Values estimated by a neural network for real and hypothetical materials.

When a (201)-oriented Th3Ge2 surface in P4/mbm, no. 127 is calculated with ML-r²SCAN, the surface energy γ is 1.28 J/m². We ran ML-r²SCAN on PtTe on GaSb(001) and found that its interface energy is 0.36 J/m². We ran ML-r²SCAN on a neutral Ru vacancy in CaHf2TiRu4 in R3m (Ru-rich) and found that its energy of formation is 1.57 eV. When Pd2Cu5Ag2 in C2/m, no. 12 is calculated with ML-r²SCAN, the Drude plasma energy ħΩ_p is 6.47 eV. When an interstitial B atom in CuHgBeAlTe4 in I-4, no. 82 is calculated with an ML model of the study of a defect (r²SCAN, against HSE06's band edges) (remark: further charges may be stable), the ΔHf of the defect at EF = E_VBM + Eg/2 in its most favorable growth limit is 3.64 eV. We ran ML-r²SCAN on H solute in Al at 400 K and found that its intergranular segregation free energy is -0.23 eV. We ran ML-r²SCAN on Th5As4Te in Immm and found that its electrical resistivity at 300 K is 20.9 μΩ-cm. We ran ML-r²SCANh on Sn3S2O9 in C2, no. 5 and found that its electronic part of the relative permittivity (εel) is 3.47. When TaXe8Br7F56 in I4, no. 79 is calculated with ML-HSE06, the estimated Eg is 4.33 eV. When RbCa4Ge2O11 in Pccn is calculated with ML-r²SCAN, the mh is 10.7 m0. We ran an ML model of a learned potential on amorphous S0.39As0.27Sb0.18Ga0.16 and found that its ρ_mass is 4.29 g/cm^3. When C2/m AlWO4(20-1) on F-43m AlAs(110) is calculated with ML-r²SCAN+rVV10 with HSE06 band edges, the barrier height for holes going from AlWO4 to AlAs is -1.25 eV.